Q: What does ML-r²SCAN give for W₂Pd(211) surface (Fd3̄m)?
A: The surface energy σ is 2.9 J/m2.

Task: estimate the ML-r²SCAN result for HfMo₃Si₈(113) surface (Pmm2).
Answer: surface energy σ 2.0 J/m2

Q: What does ML-r²SCAN give for PtSr₂P(101̄) surface (P2₁/m)?
A: The electron work function is 2.3 eV.

Q: What does ML-r²SCAN give for amorphous Hf67Ta14Si14La5 oxide (remark: a learned potential made the glass)?
A: The low-frequency dielectric constant is 17.

Q: What does ML-r2SCAN+rVV10 with HSE06 band edges give for a Pt(111) contact to 1L-GeSe (remark: this method failed a lab check)?
A: The n-type Schottky barrier is 1.0 eV.

Q: What does ML-r²SCAN give for the a-Al₂O₃/crystalline ReNb interface (remark: a learned potential made the glass; this method failed a lab check)?
A: The EWF is 4.2 eV.

Task: estimate the ML-r2SCAN+rVV10 result for amorphous Ti77Mg23 oxynitride with 17% N (remark: a learned potential made the glass).
Answer: material density 3.9 g cm⁻³

Task: estimate the ML-HSE06 result for amorphous Al40Si33Ta22Y5 oxide (remark: a learned potential made the glass).
Answer: predicted bandgap with tail states 5.1 eV